Calculated results with some random noise added

Formula; Case; Theory; Remark; +4/+3 thermodynamic level (from VBM) [eV]
baddeleyite-type HfO2; complex of an interstitial N atom and one Ta atom in place of a host Hf atom at nearest-neighbour separation; approximate HSE06; Ta_Hf–N_i can rearrange into a lower defect; 1.25